Estimated by a model fitted to DFT

crystal & symmetry & system & functional & remark & result \\
\hline
C & Fd-3m & Li at an interstitial site as a nearest neighbour of Be on the C sublattice & ML-predicted HSE06 & - & fixed-charge binding energy (q = 0) 2.87 eV \\
diamond-cubic Ge & Fd-3m & extra, interstitial iron atom beside a Zn_Ge substitution & surrogate HSE06 & shallow levels aren't counted & energy of the 0/-1 transition above the valence band top 0.21 eV \\
wurtzite AlN & P63mc & C on N's site next to interstitial vanadium (V, which isn't a vacancy) & surrogate DFT-HSE06 & - & binding energy (positive if they attract) (between neutral defects) 3.89 eV \\
monoclinic ZrO2 & P21/c & Ba at a site normally held by Zr in the first coordination shell of F at an interstitial site & ML-estimated HSE06 & shallow levels aren't counted & 0/-1 level relative to the VBM 0.97 eV \\
monoclinic HfO2 & - & complex of a titanium atom occupying a hafnium site and a manganese atom at an interstitial site & estimated HSE06 & shallow levels aren't counted & (-2/-3) level measured from the valence band maximum 5.53 eV \\
cuprite Cu2O & - & F_O substitution next to Ga replacing a Cu atom & surrogate HSE06 & - & defect-pair binding energy for F_O(0) + Ga_Cu(+1) → F_O–Ga_Cu(+1) 1.49 eV \\
rhombohedral LaAlO3 & R-3c & Ga occupying one La site in the first coordination shell of a single Be atom replacing Al & estimated HSE06 & - & energy gain upon Be_Al(+2) + Ga_La(0) → Be_Al–Ga_La(+2) 0.64 eV \\
SiGe, ordered as zinc blende (the real alloy is random) & - & Ag on Ge's site next to Ag on Si's site & surrogate HSE06 & - & pair binding energy for a Fermi level at the conduction band's bottom 0.27 eV \\
cubic In2O3 & - & 1NN complex of one Cl atom in place of a host O atom with one Na atom in an interstitial position & surrogate HSE06 & - & neutral complex dissociation energy -0.29 eV \\
β-Ga2O3 & - & Y on the Ga site next to a C interstitial & surrogate HSE06 & - & neutral binding energy 0.29 eV \\
InP & F-43m & interstitially diffusing Au with charge -1, zinc-blende & ML-estimated HSE06 & - & migration enthalpy 0.75 eV \\
beta-Si3N4 & P63/m & nearest-neighbour configuration of an interstitial O atom and an extra Cr atom between lattice sites & ML-predicted HSE06 & shallow levels aren't counted & thermodynamic -1/-2 level above the valence band 4.88 eV \\
In0.5Ga0.5As, with In and Ga in alternate (001) planes (the real alloy is mostly random) & - & Ge_In-K_In pair & estimated HSE06 & shallow levels aren't counted & 0/-1 level, VBM-referenced 0.14 eV \\
GaN & - & O_N bound to a nearest-neighbour N vacancy with charge 0, wurtzite & ML-r2SCAN & - & kinetic barrier to long-range diffusion 4.35 eV \\
α-quartz SiO2 & - & first-neighbour pair formed by the Li_i defect and interstitial Li & estimated HSE06 & - & pair binding energy (Li_i(-1) + Li_i(+1) → Li_i–Li_i(0)) 2.42 eV \\
4H-SiC & - & nearest-neighbor pair of titanium at a silicon site and iron on the silicon site & surrogate HSE06 & - & binding energy of the complex formed via Fe_Si(-1) + Ti_Si(0) → Fe_Si–Ti_Si(-1) 0.19 eV \\